# Machine-learning estimates for possibly hypothetical materials

[ML-r²SCAN+rVV10] bilayer AgIO3 (remark: this method failed a lab check): interlayer separation energy = 0.739 J m-2
[ML-r²SCAN+rVV10 and HSE06] cubic Bi2MgSe4 (bismuth magnesium selenide) (#227): electronic dielectric constant = 9.2
[ML-r2SCAN meta-GGA] monoclinic GaHf4N (gallium hafnium nitride) (#15): predicted electronic band gap = 0.00 eV
[ML-r2SCAN meta-GGA] tetragonal Ca-Ru-In compound CaRuIn5 (#123): bulk modulus = 66 GPa
[ML-r2SCAN meta-GGA] rhombohedral CaIn4Se7 (calcium indium selenide) (#148): static dielectric constant ε_0 = 16.4
[ML-r²SCAN+rVV10 with HSE06 band edges] tetragonal Sr4P2O(001) covered by orthorhombic Ba2ZnSb2(010): valence band step from Sr4P2O to Ba2ZnSb2 = 0.95 eV
[ML-r²SCAN+rVV10] a-(Al2O3)0.393(P2O5)0.246(MgO)0.361 (remark: a learned potential made the glass): per-atom formation energy = -2.96 eV atom⁻¹
[ML-r²SCAN+rVV10] Ru(0001) on MgO(001) (rock salt structure) (remark: this method failed a lab check): work of separation (WoS) = 0.88 J m-2
[ML-r2SCAN meta-GGA] orthorhombic GeCd2O4 (#55), (111) face: E_vac − E_VBM = 6.00 eV
[ML-HSE06 hybrid DFT] triclinic Tm2GeTe4 (#1) (remark: 4f levels left out): predicted electronic band gap = 1.12 eV
[ML-r²SCAN+rVV10 with HSE06 band edges] monoclinic Ba3As2Se8 (#14), Ba monovacancy, in the growth that favours it most (remark: further charges may be stable): formation energy for E_F in the middle of the band gap = 1.39 eV
[ML-r2SCAN meta-GGA] Tl3Rh2NpAs6 (C2/m): predicted electronic band gap = 0.00 eV
[ML-r²SCAN+rVV10] a-Hf0.33Zr0.28Si0.22Y0.17O0.822N0.729 (remark: a learned potential made the glass): E-modulus = 141 GPa
[ML-r²SCAN with HSE06's shift] a-(SiO2)0.529(P2O5)0.243(K2O)0.228 (remark: a learned potential made the glass; this method failed a lab check): predicted band gap energy by the Tauc method = 6.79 eV
[ML-r²SCAN+rVV10] SnO monolayer supported on Nb2CS2: rigid work of separation = 0.27 J m-2
[ML-r2SCAN meta-GGA] trigonal Au-Zn compound Au2Zn (#164): bulk modulus = 135 GPa
[ML-r²SCAN, over all directions] Sb2S5 (C2/m): effective mass of electrons = 0.47 mₑ
[an ML model of a dielectric-dependent hybrid + SOC] AgTa0.75Nb0.25O3/KTa0.75Nb0.25O3 heterostructure, coherently strained to (001)-oriented SrSnO3 (remark: this method failed a lab check): conduction band step from AgTa0.75Nb0.25O3 to KTa0.75Nb0.25O3 = -0.08 eV
[ML-r²SCAN+rVV10] monoclinic Hf7V7Cu21Se36 (hafnium vanadium copper selenide) (#11): bulk modulus = 59 GPa
[ML-r²SCAN+rVV10] cubic Fe3O4(100)/cubic Ge(110) junction, fit 2 (remark: this method failed a lab check): work of interfacial separation = 1.42 J m-2
[ML-r2SCAN meta-GGA] Sc5CuGa4 (P4/mmm): unscreened plasma frequency = 3.23 eV
[ML-r²SCAN+rVV10] amorphous Ba42As6Se52 (remark: a learned potential made the glass): density ρ = 5.10 g/cm3
[ML-r²SCAN+U] rhombohedral Ba2ZnB6O12 (#148), neutral O monovacancy, O-rich: defect formation enthalpy ΔH_f = 6.00 eV
[ML-r²SCAN+rVV10] hexagonal Y-Cu-Ag compound Y6CuAg2 (#189), (10-10) face: specific surface energy = 1.18 J m-2